Crystal & Symmetry & Theory & Imaginary permittivity ε″ at 633 nm \\
\hline
YScAl3Pb & P63/mmc & ML-DFT (r2SCAN) & 25.8 \\
BaMgPt2Ge2 & P4/nmm & ML-DFT (r2SCAN) & 11.0 \\
Mn$_2$FeGe$_2$Ir$_2$Pt & Cm, #8 & ML-DFT (r2SCAN) & 19.4 \\
TiCuGeSi & P4/nmm, #129 & ML-DFT (r2SCAN) & 24.1 \\
CaPrLu6Al6 & P4/nmm & ML-DFT (r2SCAN) & 23.8 \\
Y$_2$PdIn & P4/mmm, #123 & ML-DFT (r2SCAN) & 15.3 \\
YbTa2Ga12Ag2 & P63/mmc & ML-DFT (r2SCAN) & 33.2 \\
ZrTiGa$_4$ & R3m, #160 & ML-DFT (r2SCAN) & 24.7 \\
Y$_4$CoIr$_2$ & R-3m, #166 & ML-DFT (r2SCAN) & 17.0 \\
La$_3$Co$_4$Ba$_4$ & Immm, #71 & ML-DFT (r2SCAN) & 19.6 \\
Ba2Au6InSi & R-3m & ML-DFT (r2SCAN) & 12.4 \\
Ba$_3$La$_2$In$_4$Ga$_6$Ag$_{15}$ & P-3m1, #164 & ML-DFT (r2SCAN) & 16.3 \\
La$_3$IrSi$_2$ & Pnma, #62 & ML-DFT (r2SCAN) & 18.5 \\
Pr21Zr9Nb4In2 & R-3m & ML-DFT (r2SCAN) & 24.2 \\
SbMn2O6 & P-31m & ML-r2SCAN+U+rVV10 & 1.9 \\
Ru$_2$Mo & Fmmm, #69 & ML-DFT (r2SCAN) & 43.4 \\
Ce$_6$Mg$_{23}$Sc$_2$BP & Immm, #71 & ML-DFT (r2SCAN) & 16.6 \\
BaAg$_5$Al$_2$ & Fm-3m, #225 & ML-DFT (r2SCAN) & 12.5 \\
RbB$_2$GaN & P4/mmm, #123 & ML-DFT (r2SCAN) & 3.0 \\
Sc$_3$AlGa$_3$Co$_{16}$Te$_9$ & P2$_1$/m, #11 & ML-DFT (r2SCAN) & 19.0 \\
HfTa3C2 & P-3m1 & ML-DFT (r2SCAN) & 18.7 \\
Fe$_4$Co$_2$GaGe & C2/m, #12 & ML-DFT (r2SCAN) & 20.7 \\
Nb6SmAl & Pm-3 & ML-DFT (r2SCAN) & 25.7 \\
Co$_2$Pt$_2$GeO & P4mm, #99 & ML-DFT (r2SCAN) & 21.1 \\